Cs2Ba2Ca3Mg15As14 (space group R3m, No. 160) (at a temperature of 300 K) was studied in ML-r2SCAN, where its lattice thermal conductivity κ_l in the absence of isotopic disorder equals 2.14 W/(m·K).
Sc3H2S2OF (space group P6_3/mmc, No. 194) was studied in ML-r2SCAN, where its direction-averaged phonon thermal conductivity of the isotopically pure crystal at room temperature from the Boltzmann transport equation with r2SCAN equals 7.1 W/(m·K).
Within ML-r2SCAN+rVV10, the sodium barium arsenide NaBaAs (space group C2/m, No. 12) is found to have a direction-averaged phonon thermal conductivity of the isotopically pure crystal at room temperature from the Boltzmann transport equation with r2SCAN of 1.61 W/(m·K).
yttrium tantalate (space group C2/m, No. 12) (at a temperature of 300 K) was studied in ML-r2SCAN, where its lattice thermal conductivity κ_l in the absence of isotopic disorder equals 6.6 W/(m·K).